Estimates for ideal, clean interfaces

- film of Sn (100) on La2SiO5 (100): ML-r2SCAN+rVV10 (remark: this method failed a lab check: a work of adhesion's change between two substrates) work of separation 0.67 J/m²
- RhSi (100) on a K2PtCl6 (100) substrate: ML-r2SCAN+rVV10 (remark: this method failed a lab check: work of separation) work of separation 0.44 J/m²
- film of Au (001) on AlN (10−10): ML-r2SCAN+rVV10 (remark: this method failed its lab check) work of separation 1.87 J/m²
- LaPd3 (110) on a RbSmS2 (10-14) substrate: ML-r2SCAN+rVV10 (remark: this method failed a lab check: work of separation) work of separation 1.46 J/m²
- LiPb (10-11) on a Zr3Ge (100) substrate: ML-r2SCAN+rVV10 work of separation 2.12 J/m²
- Tc (0001) on a TiSi (210) substrate: ML-r2SCAN+rVV10 work of separation 4.24 J/m²
- HfTe2 (0001) on a Pt2Ge3 (001) substrate: ML-r2SCAN+rVV10 work of separation 0.57 J/m²
- PtF4 (010) on a SiC2N4 (111) substrate: ML-r2SCAN+rVV10 work of separation 0.98 J/m²
- hexagonal Co (0001) on a CaZnF4 (101) substrate: ML-r2SCAN+rVV10 (remark: this method failed a lab check: work of separation) work of separation 0.98 J/m²
- Ag (110) on a NdTe (100) substrate: ML-r2SCAN+rVV10 work of separation 1.17 J/m²
- Pt6Si5 (001) on a LaOS (201) substrate: ML-r2SCAN+rVV10 (remark: this method failed a lab check: work of separation) work of separation 1.22 J/m²
- monoclinic BiVO4 (110) on a Nb2O5 (001) substrate: ML-r2SCAN+rVV10 work of separation 0.93 J/m²